At the ML-r²SCAN level, the (101) facet of tetragonal ZrAg4Te4 (I-42m, #121) shows an E_vac − E_VBM of 5.3 eV.
According to ML-r²SCAN, TiP2TeSe5 (Cc) has a modulus of elasticity in shear of 9 GPa.